These calculated values have been blurred a little, so none is exact

Task: estimate the approximate HSE result for In_Ga-C_Ga in hexagonal GaN.
Answer: binding energy (positive if they attract) (C_Ga(+2) + In_Ga(0) → C_Ga–In_Ga(+2)) 0.41 eV

Task: estimate the approximate HSE result for Si on As's site next to Si on As's site in zinc-blende GaAs in F-43m.
Answer: binding energy (positive if they attract) (Si_As(-1) + Si_As(-1) + h⁺ → Si_As–Si_As(-1)) 0.09 eV